Crystal; Symmetry; Theory; Remark; Result
β-Ga2O3/β-Al0.25In0.5Ga1.25O3 on β-Al0.25Ga1.75O3(010); -; an ML model of a dielectric-dependent hybrid + spin-orbit coupling; this method failed a lab check; ΔEv (β-Ga2O3 relative to β-Al0.25In0.5Ga1.25O3) -0.18 eV
melt-quenched amorphous GeSiS (atomic ratio Ge:Si:S = 7:4:89); -; ML-r2SCAN meta-GGA; a learned potential made the glass; static dielectric constant 4.78
Pb4Zr3MnO12; P1, No. 1; ML-G0W0 with spin-orbit coupling; -; estimated electronic band gap 3.07 eV
KY2TlGe2C2O12; C2/m, No. 12; ML-r2SCAN meta-GGA; -; effective mass of a hole (m*h) 6.9 mₑ